Rough figures, taken from calculations and perturbed at random

Calculations on a substitutional Ge impurity at the Ga site paired with a substitutional Mg impurity at the Ga site in beta-gallium oxide (space group C2/m, monoclinic) with approximate HSE yield a pair binding energy (isolated defects minus complex) for EF at the CBM of 0.83 eV.
With approximate HSE, we obtain for C on Al's site next to Y on Al's site in α-Al2O3 (space group R-3c) (remark: the host may rearrange around C_Al–Y_Al(+3)) a pair binding energy (isolated defects minus complex) for EF at the VBM of 0.18 eV.
Calculations on F on C's site next to vanadium (V, which isn't a vacancy) on Si's site in 4H-SiC (space group P63mc) with approximate HSE yield a pair binding energy (isolated defects minus complex) for (F_C-vanadium_Si)[1-] from F_C[0] + vanadium_Si[1-] of 1.62 eV.
Calculations on a substitutional F impurity at the O site paired with the O vacancy in orthorhombic hafnium oxide (space group Pca2₁, orthorhombic) with approximate HSE yield a pair binding energy (isolated defects minus complex) for (F_O-V_O)[2+] from F_O[1+] + V_O[1+] of -0.14 eV.